Estimates for ideal, clean interfaces

I$\bar{4}$2d AgInSe$_{2}$ (110) covered by Cmcm CrB (010) by ML-predicted r2SCAN+rVV10 (remark: this method failed a lab check: work of separation) -> separation work 2.22 J m-2
silica(001) (I-42d) covered by rubidium hexachloroplatinate (100) (Fm-3m) by ML-predicted r2SCAN+rVV10 -> separation work 1.03 J m-2
Ag(001) on GaPO4(01−12) (berlinite structure) by ML-predicted r2SCAN+rVV10 (remark: this method failed a lab check: a work of adhesion's change between two substrates) -> ideal work of separation (W$_{sep}$) 0.54 J m-2
I$\bar{4}$2d SiO$_{2}$ (001) covered by Pm$\bar{3}$m Ni$_{3}$Si (100) by ML-predicted r2SCAN+rVV10 (remark: this method failed a lab check: work of separation) -> separation work 2.43 J m-2
Cmc2$_{1}$ Ag$_{2}$GeS$_{3}$ (100) covered by R$\bar{3}$m CuRhO$_{2}$ (10$\bar{1}$4) by ML-predicted r2SCAN+rVV10 -> separation work 0.89 J m-2
Pm$\bar{3}$m TmTl (111) covered by Pm$\bar{3}$m HfRu (111) by ML-predicted r2SCAN+rVV10 -> separation work 3.37 J m-2
Im$\bar{3}$m Li (100) covered by P6$_{3}$/mmc V$_{2}$GaC (0001) by ML-predicted r2SCAN+rVV10 -> separation work 2.07 J m-2
F-43m VFeSb(110) on Pnma Sb2Se3(101) by ML-predicted r2SCAN+rVV10 -> separation work 1.85 J m-2